Within ML-PBE0, substitutional Te on the Hf site in HfO2 [P2_1/c, no. 14] (remark: further charges may be stable) is found to have a (0/+) thermodynamic transition level above the valence band edge of 2.3 eV.

Substitutional O on the P site in ZnP2 [P4_32_12, no. 96] was studied in ML-DFT-HSE06 (remark: further charges may be stable), where its (0/+) thermodynamic transition level above the valence band edge equals 1.1 eV.

Substitutional P on the N site in LiZr2N3 [Cmcm, no. 63] was studied in ML-DFT-HSE06 (remark: further charges may be stable), where its (0/+) thermodynamic transition level above the valence band edge equals 0.7 eV.

Within ML-DFT-HSE06, substitutional Mn on the Sc site in CaSc2S4 [Pnma, no. 62] (remark: further charges may be stable) is found to have a (0/+) thermodynamic transition level above the valence band edge of 0.3 eV.

Interstitial Te in BiAsTe3 [R3m] was studied in ML-DFT-HSE06 (remark: further charges may be stable), where its (0/+) thermodynamic transition level above the valence band edge equals 0.5 eV.

Substitutional Br on the Se site in ullmannite-type BiIrSe was studied in ML-r²SCAN with HSE06 band edges (remark: further charges may be stable), where its (0/+) thermodynamic transition level above the valence band edge equals 1.2 eV.

Substitutional Pm on the Sr site in Sr2MgAs2 [Cmc2_1, no. 36] was studied in ML-r²SCAN+rVV10 with HSE06 band edges (remark: further charges may be stable; 4f levels left out), where its (0/+) thermodynamic transition level above the valence band edge equals 1.8 eV.

Within ML-DFT-HSE06, interstitial K in KPrSe2 [Fd-3m] (remark: further charges may be stable; 4f levels left out) is found to have a (0/+) thermodynamic transition level above the valence band edge of 2.5 eV.

Within ML-DD-RSH-CAM, the H interstitial in NaNp2AlI2O12 [P1, no. 1] (remark: further charges may be stable) is found to have a (0/+) thermodynamic transition level above the valence band edge of 2.5 eV.

Within ML-DD-RSH-CAM, the P vacancy in Na2LiAlP2 [Cmce, no. 64] (remark: further charges may be stable) is found to have a (0/+) thermodynamic transition level above the valence band edge of 2.1 eV.

Within ML-DFT-HSE06, interstitial Al in ScAlTiO5 [P21/c] (remark: further charges may be stable) is found to have a (0/+) thermodynamic transition level above the valence band edge of 4.3 eV.

Within ML-r²SCAN with HSE06 band edges, N on C's site in PbSiC2 [P3m1] (remark: further charges may be stable) is found to have a (0/+) thermodynamic transition level above the valence band edge of 1.6 eV.

The H interstitial in YWN3 [P2_1/m, no. 11] was studied in ML-DD-RSH-CAM (remark: further charges may be stable), where its (0/+) thermodynamic transition level above the valence band edge equals 2.5 eV.

Within ML-DD-RSH-CAM, O vacancy in AgVO4 [C2/c] (remark: further charges may be stable) is found to have a (0/+) thermodynamic transition level above the valence band edge of 1.7 eV.

Within ML-DFT-HSE06, F on O's site in BaSr2(VO4)2 [P21/c] (remark: further charges may be stable) is found to have a (0/+) thermodynamic transition level above the valence band edge of 3.5 eV.

The H interstitial in Ga2SbSe4 [P4/nnc, no. 126] was studied in ML-r²SCAN+rVV10 with HSE06 band edges (remark: further charges may be stable), where its (0/+) thermodynamic transition level above the valence band edge equals 1.2 eV.

Within ML-DFT-HSE06, a native O interstitial in Ca6PoO8 [Fm-3m, no. 225] (remark: further charges may be stable) is found to have a (0/+) thermodynamic transition level above the valence band edge of 0.3 eV.

Within ML-DFT-HSE06, substitutional Al on the Mg site in SrMg2As2 [P-3m1, no. 164] (remark: further charges may be stable) is found to have a (0/+) thermodynamic transition level above the valence band edge of 1.9 eV.

Within ML-r²SCAN+rVV10 with HSE06 band edges, substitutional N on the S site in GeS2 [I4_1/acd, no. 142] (remark: further charges may be stable) is found to have a (0/+) thermodynamic transition level above the valence band edge of 0.6 eV.

Substitutional W on the Sb site in weberite-type Ca2Sb2O7 was studied in ML-DD-RSH-CAM (remark: further charges may be stable), where its (0/+) thermodynamic transition level above the valence band edge equals 4.2 eV.

Within ML-r²SCAN+rVV10 with HSE06 band edges, Cr on Ti's site in Ba3TiS5 [I4/mcm] (remark: further charges may be stable) is found to have a (0/+) thermodynamic transition level above the valence band edge of 0.3 eV.

Substitutional N on the O site in SrWO4 [P4/nbm, no. 125] was studied in ML-r²SCAN with HSE06 band edges (remark: further charges may be stable), where its (0/+) thermodynamic transition level above the valence band edge equals 1.9 eV.

Si on the N site in Si3N4 [Fd-3m, no. 227] was studied in ML-DFT-HSE06 (remark: further charges may be stable), where its (0/+) thermodynamic transition level above the valence band edge equals 3.2 eV.

Within ML-DFT-HSE06, substitutional Dy on the Nb site in LiNbO3 [Pbcm, no. 57] (remark: further charges may be stable; 4f levels left out) is found to have a (0/+) thermodynamic transition level above the valence band edge of 1.1 eV.